Surrogate-model predictions

When substitutional I on the O sublattice paired with an extra, interstitial Cu atom in monoclinic HfO2 (space group P21/c) is calculated with ML-estimated HSE06 (remark: shallow levels aren't counted), the E(0/-2) − E_VBM is 5.25 eV.

We ran estimated HSE06 on As on the Zr sublattice as a nearest neighbour of one Ta atom in place of a host Zr atom in m-ZrO2 and found that its binding energy associated with As_Zr(-1) + Ta_Zr(+1) → As_Zr–Ta_Zr(0) is 0.3 eV.

We ran estimated HSE06 on the S_O substitutional defect directly beside As on the Sn sublattice in tetragonal rutile SnO2 (remark: shallow levels aren't counted) and found that its (+5/+3) level measured from the valence band maximum is 0.84 eV.

When the C_i-Fe_i pair in diamond cubic Si (space group Fd-3m) is calculated with ML-HSE06, the fixed-charge binding energy (q = +1) is 1.09 eV.

We ran estimated r2SCAN on As(i)^-1 in GeO2 (space group P42/mnm) (rutile) and found that its diffusion barrier is 1.11 eV.

We ran surrogate HSE06 on a single Sn atom replacing C directly beside an extra O atom between lattice sites in 4H-SiC (space group P63mc) (remark: shallow levels aren't counted) and found that its +2/+1 ionization level above the VBM is 0.74 eV.

We ran estimated HSE06 on F substituting for O as a nearest neighbour of a single Na interstitial in orthorhombic Si2N2O and found that its energy gain upon F_O(-1) + Na_i(-1) → F_O–Na_i(-2) is 0.01 eV.

We ran ML-HSE06 on C substituting for O in the first coordination shell of Fe occupying one Si site in zircon, ZrSiO4 and found that its reaction energy gain for C_O(+1) + Fe_Si(-1) → C_O–Fe_Si(0) is 2.05 eV.